Properties predicted by machine learning for possibly hypothetical materials.

[ML-DFT (r2SCAN)] CaCr8Co2Ge2Se19 in P31m: phonon free energy at 200 K = 8.0 meV atom⁻¹
[ML-DFT (r2SCAN)] BaRuF6 in P-1: phonon free energy at 200 K = 32.0 meV atom⁻¹
[ML-DFT (r2SCAN)] ErTaB4 in Pbam: phonon free energy at 200 K = 78.8 meV atom⁻¹
[ML-DFT (r2SCAN)] Ba7Ca2H14Br4 in P21: phonon free energy at 200 K = 62.7 meV atom⁻¹
[ML-DFT (r2SCAN)] Bi2SF4 in Cm: phonon free energy at 200 K = 13.2 meV atom⁻¹
[ML-DFT (r2SCAN)] SrIn(YO3)F2 in P63/m: phonon free energy at 200 K = 35.0 meV atom⁻¹
[ML-DFT (r2SCAN)] Ba2TaS4 in I4/mmm: phonon free energy at 200 K = 3.0 meV atom⁻¹
[ML-r²SCAN+rVV10] Ba5MgZn2As2P8 in P21/c: phonon free energy at 200 K = 6.6 meV atom⁻¹
[ML-r²SCAN+rVV10] Mn3CrS8 in R-3m: phonon free energy at 200 K = 31.1 meV atom⁻¹
[ML-DFT (r2SCAN)] BaMgSe2 in P1: phonon free energy at 200 K = -6.3 meV atom⁻¹
[ML-DFT (r2SCAN)] GeC in F-43m: phonon free energy at 200 K = 80.6 meV atom⁻¹
[ML-DFT (r2SCAN)] YOCl in P2_1/c: phonon free energy at 200 K = 31.9 meV atom⁻¹
[ML-r²SCAN+rVV10] HfPtS3 in Pnma: phonon free energy at 200 K = 19.8 meV atom⁻¹
[ML-DFT (r2SCAN)] Mg2In7BAs8S2 in Cm: phonon free energy at 200 K = 8.5 meV atom⁻¹
[ML-DFT (r2SCAN)] LiGaSi2O6 in C2/c: phonon free energy at 200 K = 84.7 meV atom⁻¹
[ML-r²SCAN+rVV10] K2SrSnTe4 in I-42m: phonon free energy at 200 K = -24.6 meV atom⁻¹
[ML-r²SCAN+U] Mo4OF11 in C2: phonon free energy at 200 K = 39.8 meV atom⁻¹
[ML-r²SCAN+rVV10] Au2AsTe3 in Cc: phonon free energy at 200 K = -24.3 meV atom⁻¹
[ML-DFT (r2SCAN)] Y3Ca2VS8 in R-3m: phonon free energy at 200 K = 18.2 meV atom⁻¹
[ML-r²SCAN+U] Sr2ZrWO6 in I4/mmm: phonon free energy at 200 K = 41.7 meV atom⁻¹
[ML-r²SCAN+rVV10] MgZn2Sn3O9 in P-1: phonon free energy at 200 K = 57.5 meV atom⁻¹
[ML-DFT (r2SCAN)] SrLa2O4 in I4_1: phonon free energy at 200 K = 26.3 meV atom⁻¹
[ML-DFT (r2SCAN)] LaCl3 in Cmcm: phonon free energy at 200 K = 4.2 meV atom⁻¹
[ML-r²SCAN+U] LaBaMnGaO5 in C2: phonon free energy at 200 K = 35.3 meV atom⁻¹